crystal; method; remark; n-type Schottky barrier [eV]
PtCoO2 on Ge(110); ML-r²SCAN with HSE06 band edges; this method failed a lab check; 0.3
ScNi2Ga on CdZnTe2(001); ML-r²SCAN with HSE06 band edges; this method failed a lab check; 0.4
ErAu on Si(111), with segregated In; ML-r²SCAN with HSE06 band edges; "this method failed a lab check; 4f levels left out"; 0.4
Hf2Au on Si(001), with segregated Ga; ML-r²SCAN with HSE06 band edges; this method failed a lab check; 0.3
NbPt2 on diamond(111); ML-r²SCAN with HSE06 band edges; this method failed a lab check; 4.2
LaPt5 on GaN(000-1); ML-r²SCAN with HSE06 band edges; this method failed a lab check; 2.1
PtIn2 on InAlAs2(110); ML-r²SCAN with HSE06 band edges; this method failed a lab check; 0.7
YAu on CdS(0001); ML-r²SCAN with HSE06 band edges; this method failed a lab check; -0.3
Zr2Ni on InGaAs2(001); ML-r²SCAN with HSE06 band edges; this method failed a lab check; -0.1
RhGe on Ge(111); ML-r²SCAN with HSE06 band edges; this method failed a lab check; 0.7
V on 4H-SiC(0001); ML-r²SCAN with HSE06 band edges; this method failed a lab check; 1.0
TiRh3 on AlGaAs2(110); ML-r²SCAN with HSE06 band edges; this method failed a lab check; 0.8
HfGa3 on In2AsP(110); ML-r²SCAN with HSE06 band edges; this method failed a lab check; -0.1
ScSn2 on GaP(001); ML-r²SCAN with HSE06 band edges; this method failed a lab check; 0.8
MnCoSi on Si(001), with interfacial In; ML-r²SCAN with HSE06 band edges; this method failed a lab check; 0.5
TiAl2 on β-Ga2O3(-201); ML-r²SCAN with HSE06 band edges; this method failed a lab check; -0.3
ZrRu on ZnO(0001); ML-r²SCAN with HSE06 band edges; this method failed a lab check; -0.7
Lu5Si3 on β-Ga2O3(001); ML-r²SCAN with HSE06 band edges; this method failed a lab check; -0.1
ScPd2Ga on H-terminated diamond(110); ML-r²SCAN with HSE06 band edges; this method failed a lab check; 4.9
TiNi3 on BeTe(001); ML-r²SCAN with HSE06 band edges; this method failed a lab check; 2.0
SrGe on ZnSe(001); ML-r²SCAN with HSE06 band edges; this method failed a lab check; 0.4
VP on ZnO(000-1); ML-r²SCAN with HSE06 band edges; this method failed a lab check; -0.1
HfRh3 on AlGaSb2(001); ML-r²SCAN with HSE06 band edges; this method failed a lab check; 0.6
ZrAs on H-terminated diamond(110); ML-r²SCAN with HSE06 band edges; this method failed a lab check; 4.9
LaNi3 on AlN(10-10); ML-r²SCAN with HSE06 band edges; this method failed a lab check; 2.8
ScZn on Si(001), with interfacial Cl; ML-r²SCAN with HSE06 band edges; this method failed a lab check; 0.2
CoAl on GaN(000-1); ML-r²SCAN with HSE06 band edges; this method failed a lab check; 0.2
YAu on α-Ga2O3(11-20); ML-r²SCAN with HSE06 band edges; this method failed a lab check; 0.4
HfRu on InGaP2(001); ML-r²SCAN with HSE06 band edges; this method failed a lab check; 0.7
YSb on Cd2SeTe(110); ML-r²SCAN with HSE06 band edges; this method failed a lab check; -0.2
Ta3B4 on AlGaN2(0001); ML-r²SCAN with HSE06 band edges; this method failed a lab check; 2.3
V2C on 6H-SiC(0001); ML-r²SCAN with HSE06 band edges; this method failed a lab check; 1.0